Surrogate-model predictions

Formula; Theory; Remark; Ideal work of separation [J m⁻²]
C2/m Nb2Se(100) on Fm-3m Co(111); surrogate r2SCAN+rVV10; -; 2.94
Co(110) [Fm-3m] on Zr(10-11) [P63/mmc]; surrogate r2SCAN+rVV10; -; 4.51
AlAs(110) [F-43m] on Cu2CdSnS4(001) [I-42m]; surrogate r2SCAN+rVV10; -; 0.51
NaScO2(0001) [R-3m] on YCuO2(11-20) [P63/mmc]; surrogate r2SCAN+rVV10; -; 1.18
SrSn2As2(0001) [R-3m] on MoO2(101) [P42/mnm]; surrogate r2SCAN+rVV10; -; 0.86
TiRe(100) [Pm-3m] on Zr3Te(100) [I-4]; surrogate r2SCAN+rVV10; -; 4.39
Ti2AlN(0001) [P63/mmc] on RbDyO2(0001) [R-3m]; surrogate r2SCAN+rVV10; this method failed a lab check: work of separation; 0.4
P63/mmc WB2(0001) on I4/mcm Hf2Si(101); surrogate r2SCAN+rVV10; -; 4.61
TaC(100) [Fm-3m] on SrTl(110) [Pm-3m]; surrogate r2SCAN+rVV10; -; 1.32
I-42d ZnCN2(110) on P63/mmc MoS2(0001); surrogate r2SCAN+rVV10; -; 0.29
V3Ge(110) [Pm-3n] on NbGe2(10-10) [P6222]; surrogate r2SCAN+rVV10; -; 4.98
Ti3O(0001) [P-31c] on CoPt(100) [P4/mmm]; surrogate r2SCAN+rVV10; -; 5.43
P42/mnm TaO2(100) on P63mc CdSe(0001)A; surrogate r2SCAN+rVV10; this method failed a lab check: work of separation; 1.03
ThIr5(0001) [P6/mmm] on Ti3InN(111) [Pm-3m]; surrogate r2SCAN+rVV10; -; 6.11
Rh(001) on thortveitite-structured Sc2Si2O7(110); surrogate r2SCAN+rVV10; this method failed a lab check: a work of adhesion's change between two substrates; 1.24
Na2HgO2(001) [I4/mmm] on GeO2(10-11) [P3121]; surrogate r2SCAN+rVV10; -; 1.05